Machine-learning estimates, not calculations

| formula | method | remark | result |
|---|---|---|---|
| Bi2Se3O10 (100) (C2/c) covered by Cr (111) (Im-3m) | surrogate r²SCAN+rVV10 | this method failed a lab check: work of separation | work per unit area to separate the interface into two free surfaces 4.25 J/m2 |
| Os (0001) (P6_3/mmc) covered by Cd (0001) (P6_3/mmc) | surrogate r²SCAN+rVV10 | - | work per unit area to separate the interface into two free surfaces 2.75 J/m2 |
| Sc (0001) on Ti-terminated Ti2AlC (0001) | surrogate r²SCAN+rVV10 | this method has passed no lab check, and failed one on pairs that react | reversible work per unit area to separate the interface into two free surfaces 3.27 J/m2 |
| Li3P (0001) (P6_3/mmc) covered by CdS (111)A (F-43m) | surrogate r²SCAN+rVV10 | - | work per unit area to separate the interface into two free surfaces 1.39 J/m2 |
| TaIr3 (100) (Pm-3m) covered by Pt2Si (100) (I4/mmm) | surrogate r²SCAN+rVV10 | - | work per unit area to separate the interface into two free surfaces 4.61 J/m2 |
| Ta5Si3 (110) (I4/mcm) covered by TiSe (10-10) (P6_3/mmc) | surrogate r²SCAN+rVV10 | - | work per unit area to separate the interface into two free surfaces 2.51 J/m2 |
| In (101) (I4/mmm) covered by Cu3Sn (001) (Pmmn) | surrogate r²SCAN+rVV10 | - | work per unit area to separate the interface into two free surfaces 1.34 J/m2 |
| CuZn (110) on VC (110) | surrogate r²SCAN+rVV10 | this method has passed no lab check, and failed one on pairs that react | reversible work per unit area to separate the interface into two free surfaces 3.38 J/m2 |
| AlInN2 (010) (Pmc2_1) [wurtzite (10-10)] covered by ZrN (100) (Fm-3m) | surrogate r²SCAN+rVV10 | this method failed a lab check: work of separation | work per unit area to separate the interface into two free surfaces 2.2 J/m2 |
| HoAs (100) (Fm-3m) covered by BaMoO3 (111) (Pm-3m) | surrogate r²SCAN+rVV10 | - | work per unit area to separate the interface into two free surfaces 2.01 J/m2 |
| Zr2InN (0001) (P6_3/mmc) covered by PaAs2 (001) (P4/nmm) | surrogate r²SCAN+rVV10 | - | work per unit area to separate the interface into two free surfaces 3.19 J/m2 |
| P63/mmc Mg(10-11) on Pnma SrNbO3(100) | surrogate r²SCAN+rVV10 | - | work per unit area to separate the interface into two free surfaces 1.12 J/m2 |
| Pm-3m HfIr3(110) on F-43m ScAuSn(110) | surrogate r²SCAN+rVV10 | this method failed a lab check: work of separation | work per unit area to separate the interface into two free surfaces 4.03 J/m2 |
| Bi2Te3 (0001) (R-3m) covered by Na3Sb (0001) (P6_3/mmc) | surrogate r²SCAN+rVV10 | - | work per unit area to separate the interface into two free surfaces 0.48 J/m2 |
| Fm-3m TiN(100) on F-43m CdS(110) | surrogate r²SCAN+rVV10 | this method failed a lab check: work of separation | work per unit area to separate the interface into two free surfaces 0.7 J/m2 |
| P63/mmc Tl(10-10) on Fm-3m Co(100) | surrogate r²SCAN+rVV10 | - | work per unit area to separate the interface into two free surfaces 2.08 J/m2 |
| Cu2ZnGeTe4 (001) (I-4) covered by InAs (100) (F-43m) | surrogate r²SCAN+rVV10 | - | work per unit area to separate the interface into two free surfaces 1.12 J/m2 |
| Fm-3m Co2MnGa(110) on Cmcm Pd3S(110) | surrogate r²SCAN+rVV10 | - | work per unit area to separate the interface into two free surfaces 3.07 J/m2 |
| P42/nmc Nb4O5(100) on Cmcm ZrTe5(021) | surrogate r²SCAN+rVV10 | - | work per unit area to separate the interface into two free surfaces 1.63 J/m2 |
| Li (110) on YVO4 (110) | surrogate r²SCAN+rVV10 | this method failed a lab check: a work of adhesion's change between two substrates | reversible work per unit area to separate the interface into two free surfaces 1.3 J/m2 |
| Al (110) (Fm-3m) covered by Nb (111) (Im-3m) | surrogate r²SCAN+rVV10 | - | work per unit area to separate the interface into two free surfaces 4.32 J/m2 |
| In (101) (I4/mmm) covered by Sr2Ru3O10 (100) (C2/m) | surrogate r²SCAN+rVV10 | - | work per unit area to separate the interface into two free surfaces 1.68 J/m2 |
| Ta (110) on N-terminated ε-TaN-structured TaN (11−21) | surrogate r²SCAN+rVV10 | this method has passed no lab check, and failed one on pairs that react | reversible work per unit area to separate the interface into two free surfaces 4.57 J/m2 |
| P6/mmm VB2(10-11) on I-4 ZnAl2Se4(100) | surrogate r²SCAN+rVV10 | this method failed a lab check: work of separation | work per unit area to separate the interface into two free surfaces 0.67 J/m2 |
| Pd(001) on TeO2(101) (paratellurite structure) | surrogate r²SCAN+rVV10 | this method failed a lab check: a work of adhesion's change between two substrates | reversible work per unit area to separate the interface into two free surfaces 1.11 J/m2 |
| Ca2SnO4 (010) (Pbam) covered by Sb (0001) (R-3m) | surrogate r²SCAN+rVV10 | this method failed a lab check: work of separation | work per unit area to separate the interface into two free surfaces 0.55 J/m2 |
| P3121 GeO2(01-11) on I-43d Bi4Si3O12(110) | surrogate r²SCAN+rVV10 | - | work per unit area to separate the interface into two free surfaces 1.59 J/m2 |
| ScAlN2 (100) (Pmc2_1) [wurtzite (11-20)] covered by CsAgO (101) (I4/m) | surrogate r²SCAN+rVV10 | - | work per unit area to separate the interface into two free surfaces 1.16 J/m2 |
| KPrO2 (0001) (R-3m) covered by BaMg2P2 (0001) (P-3m1) | surrogate r²SCAN+rVV10 | - | work per unit area to separate the interface into two free surfaces 0.33 J/m2 |
| ZrO2 (101) (P4_2/nmc) covered by Ti8C5 (01-12) (R-3m) | surrogate r²SCAN+rVV10 | this method failed a lab check: work of separation | work per unit area to separate the interface into two free surfaces 2.29 J/m2 |
| C2/m CoGe(100) on Fm-3m Cs2GeF6(110) | surrogate r²SCAN+rVV10 | this method failed a lab check: work of separation | work per unit area to separate the interface into two free surfaces 0.37 J/m2 |
| AgCl (100) (Fm-3m) covered by Nd2O2Se (01-11) (P-3m1) | surrogate r²SCAN+rVV10 | - | work per unit area to separate the interface into two free surfaces 0.92 J/m2 |